Machine-learning estimates, not calculations

ML-HSE06 predicts that the Au_Si substitutional defect adjacent to one Cl atom in place of a host Si atom in 4H-SiC [P63mc] has a binding energy (attraction positive) for Au_Si(-2) + Cl_Si(0) → Au_Si–Cl_Si(-2) of 1.48 eV.
ML-predicted r2SCAN gives Co migration by the vacancy mechanism in C [Fd-3m] (diamond-cubic, on C's site, paired with a vacancy of C, charge 0) a kinetic barrier to long-range diffusion of 7.02 eV.
ML-estimated HSE06 gives the 1NN complex of the N interstitial with the Ga monovacancy in wurtzite GaN a binding energy of the neutral pair of 4.8 eV.
ML-predicted HSE06 gives the V_O defect in the first coordination shell of Br at a site normally held by O in rock-salt MgO a binding energy (positive if they attract) (Br_O(+1) + v_O(+1) → Br_O–v_O(+2)) of -0.01 eV.
surrogate HSE06 predicts that the nearest-neighbour configuration of the Cl_O substitutional defect and an empty Ti lattice site in anatase (TiO2) has a binding energy when E_F lies at the conduction band's bottom of 1.45 eV.
surrogate HSE06 gives B on Hf's site next to Ta on Hf's site in polar orthorhombic HfO2 [Pca21] (remark: shallow levels aren't counted) a thermodynamic charge transition level (-5/-6) from the valence band of 5.78 eV.
ML-predicted HSE06 gives a complex of C at an O site and Si in place of one Be atom in alpha-BeO (remark: shallow levels aren't counted) a position of the -2/-4 level above the VBM of 9.4 eV.
ML-estimated HSE06 gives a complex of Pd at a Si site and a Ni atom at an interstitial site in c-Si (remark: shallow levels aren't counted) a 0/-1 level, VBM-referenced of 0.83 eV.
ML-estimated HSE06 predicts that the O_N substitutional defect directly beside the Zr_B substitutional defect in h-BN has a binding energy for O_N(-1) + Zr_B(-1) → O_N–Zr_B(-2) of 2.92 eV.
ML-predicted HSE06 predicts that B on the Ga sublattice and interstitial N side by side in crystalline InGaZnO4, with Ga and Zn ordered in rows has a binding energy (positive if they attract) (between neutral defects) of 0.84 eV.
ML-HSE06 predicts that the nearest-neighbour pair of the In_Al substitutional defect and Ag on the Al sublattice in w-AlN has a complex binding energy, Ag_Al(0) + In_Al(0) → Ag_Al–In_Al(0) of 0.06 eV.
estimated HSE06 predicts that a C_Zr substitution next to La on the Zr site in Hf0.5Zr0.5O2 in hafnia's polar orthorhombic form, with Hf and Zr in alternate (001) planes has a binding energy (Fermi level at the conduction band's bottom) of 0.13 eV.
estimated HSE06 gives the Li interstitial and C at a site normally held by Si on neighbouring sites in alpha-quartz SiO2 [P3221] (remark: shallow levels aren't counted) a transition level below conduction band (+1/0) of 2.01 eV.
ML-predicted HSE06 predicts that an extra Ni atom between lattice sites with the V_O defect as its nearest neighbour in hexagonal La2O3 has an association energy for v_O(-2) + Ni_i(-1) → v_O–Ni_i(-3) of 0.95 eV.
surrogate HSE06 gives the nearest-neighbour pair of the Li-on-Al substitution and the Fe_Al substitutional defect in alpha-Al2O3 (remark: shallow levels aren't counted) a transition level above valence band (+2/+1) of 0.36 eV.
estimated HSE06 predicts that the Si_O-Co_i pair in monoclinic ZrO2 [P21/c] (remark: shallow levels aren't counted) has a ε(+1/0) above the valence band maximum of 3.09 eV.